Machine-learning estimates for materials that may not exist (not calculations)

Task: estimate the ML-DD-RSH-CAM result for Mn on the Sn site in Pt<sub>2</sub>SnS<sub>6</sub> (C2/m) (remark: further charges may be stable).
Answer: (-/0) thermodynamic transition level above the valence band edge 1.16 eV